A fitted model's guesses for real and hypothetical materials

[ML-r2SCAN] PtCd(01-18) in R3m, rhombohedral: workfunction = 4.48 eV
[ML-r2SCAN] NbB2 on GaAs(001): energy per unit interface area = 1.38 J/m²
[ML-r²SCAN+rVV10 with HSE06 band edges] P21/m NbSe3(10-1) on Fd-3m Si(111) (remark: this method failed a lab check): n-type Schottky barrier height = 0.44 eV
[ML-r2SCAN] amorphous Sc41Hf40Ta19 oxide (remark: a learned potential made the glass): static dielectric constant = 20.1
[ML-r²SCAN with HSE06 band edges] Mn2ZnGeS4 in Pmn2_1, orthorhombic, vacant Zn site (Va_Zn), defect formation energy minimized over growth conditions (remark: further charges may be stable): formation energy ΔE_f with the Fermi level at the center of the bandgap = 0.39 eV
[ML-r2SCAN] interface between La3Co and HfO2 (remark: a learned potential made the glass): ideal work of separation with unrelaxed surfaces = 2.96 J/m²
[ML-r²SCAN+rVV10] amorphous Mg54Si46 oxide (remark: a learned potential made the glass): elastic modulus = 100 GPa
[ML-RPBE] K2BeGeS4(30-1) in C2, monoclinic: adsorption energy of OH calculated with the RPBE functional = 0.84 eV
[ML-r2SCAN] SrAu2In2(101) in Pnma, orthorhombic: specific surface energy = 0.73 J/m²
[ML-r²SCAN with HSE06 band edges] VPt in contact with β-Ga2O3 (100) (remark: this method failed a lab check): n-type Schottky barrier height = 0.43 eV
[ML-r²SCAN+rVV10 with HSE06 band edges] Co (0001) on a BaO (110) substrate: n-type Schottky barrier height = 0.49 eV
[ML-r²SCAN+U] GaNO3 in C2/c: effective mass of holes = 3.6 m0
[ML-r²SCAN+rVV10] fcc Cu (100) with a tetragonal SnO (001) overlayer, fit 4 (remark: this method failed a lab check): W_sep = 1.36 J/m²
[ML-r2SCAN] K3Tm2Zr10Hg6 in Imma, orthorhombic (remark: 4f levels left out): estimated energy band gap = 0.00 eV
[ML-r2SCAN] Lu3Ta4TlO16 in C2/c, monoclinic (remark: without LO-TO splitting): highest-frequency Γ mode without LO–TO splitting = 839 cm^-1
[ML-r²SCAN+rVV10 with HSE06 band edges] trirutile Bi2MgO6 (110)/tetragonal Si3Ge (112) [diamond structure (110)] heterointerface: valence band step from Si3Ge to Bi2MgO6 = -1.73 eV